Formula	Method	Remark	E_v(film) - E_v(substrate) [eV]
Pna21 ZnGeN2(100) on Fm-3m NaCl(100)	ML-r²SCAN+rVV10 with HSE06 band edges	-	2.26
monoclinic Bi2O3(10-1) on cubic PbSe(100)	ML-r²SCAN+rVV10 with HSE06 band edges	-	-1.74
cubic Cu3TaSe4(110) on cubic Sc2O3(110)	ML-r²SCAN+rVV10 with HSE06 band edges	-	2.21
cubic SiGe(110) on cubic CdTe(110)	ML-r²SCAN+rVV10 with HSE06 band edges	-	0.96
trigonal La2O3(01-11) on trigonal SiO2(10-10)	ML-r²SCAN+rVV10 with HSE06 band edges	-	1.67
rhombohedral Sr3P2O8(0001) on hexagonal AlN(11-20), lattice match 2	ML-r²SCAN+rVV10 with HSE06 band edges	-	-1.92
tetragonal Sr2ZnN2(110) on zircon-type CaCrO4(101)	ML-r²SCAN+rVV10 with HSE06 band edges	-	3.07
hexagonal SrP(10-10) on cubic GaAs(111)A, lattice match 2	ML-r²SCAN+rVV10 with HSE06 band edges	-	-0.08
cubic ZnSe2(100) on cubic ZnS(110)	ML-r²SCAN+rVV10 with HSE06 band edges	-	1.05
half-Heusler DyNiSb(110) on cubic GaN(100)	ML-r²SCAN+rVV10 with HSE06 band edges	4f levels left out	2.04
Cmce Bi2TeO6(110) on P21/c La2Si2O7(001)	ML-r²SCAN+rVV10 with HSE06 band edges	-	0.14
cubic NaF(100) on cubic SiC2N4(111)	ML-r²SCAN+rVV10 with HSE06 band edges	-	-2.63
tetragonal SnO(001) on hexagonal MoTe2(0001)	ML-r²SCAN+rVV10 with HSE06 band edges	-	0.66
tetragonal Ba3In2O6(001) on Ba2Al2O5(100) [Ima2]	ML-r²SCAN+rVV10 with HSE06 band edges	-	-0.23
B1 KF(100) on orthorhombic perovskite BaTiO3(010)	ML-r²SCAN+rVV10 with HSE06 band edges	-	-2.58
tetragonal Ca4As2O(001) on rhombohedral Bi2GeTe4(0001)	ML-r²SCAN+rVV10 with HSE06 band edges	-	0.52